Estimated by a model fitted to DFT

Calculations on I4/mmm TaNi2(001) on top of P6/mmm TaB2(10-12) with ML-predicted r2SCAN+rVV10 yield a work of separation of 5.11 J/m².

Calculations on P6/mmm MgB2(10-10) on top of Pm-3m SrTl(110) with ML-predicted r2SCAN+rVV10 yield a work of separation of 1.91 J/m².

With ML-predicted r2SCAN+rVV10, we obtain for P2_13 RhSi(111) on top of Im-3m Li(110) a work of separation of 2.63 J/m².

With ML-predicted r2SCAN+rVV10, we obtain for P6_3/mmc MnSb(10-10) on top of Pnma NdScO3(001) (remark: this method failed a lab check: work of separation) a work of separation of 1.27 J/m².

Calculations on Pm-3n Cr3Si(100) on P63/mmc AuSn(10-11) with ML-predicted r2SCAN+rVV10 yield a work of separation of 2.9 J/m².

With ML-predicted r2SCAN+rVV10, we obtain for Fm-3m TiN(100) on top of P-31m CdAs2O6(10-10) (remark: this method failed a lab check: work of separation) a work of separation of 2.6 J/m².

Calculations on Pm-3m YZn(100) on top of P6_3/mmc Zn(0001) with ML-predicted r2SCAN+rVV10 yield a work of separation of 2.37 J/m².

With ML-predicted r2SCAN+rVV10, we obtain for P6/mmm NbB2(10-11) on top of R-3m KLaS2(0001) (remark: this method failed a lab check: work of separation) a work of separation of 0.37 J/m².

Calculations on P6_3/mmc Re(10-10) on top of Cmcm FeAl6(111) with ML-predicted r2SCAN+rVV10 yield a work of separation of 4.1 J/m².

Calculations on Pnma ScAlO3(001) on P21/m ZrSe3(001) with ML-predicted r2SCAN+rVV10 yield a work of separation of 0.43 J/m².

With ML-predicted r2SCAN+rVV10, we obtain for C2/c Cu6Sn5(100) on top of Fm-3m Ni(100) a work of separation of 3.26 J/m².

With ML-predicted r2SCAN+rVV10, we obtain for P6_3/mmc AlTi4N3(0001) on top of R-3m RbErO2(10-14) (remark: this method failed a lab check: work of separation) a work of separation of 1.55 J/m².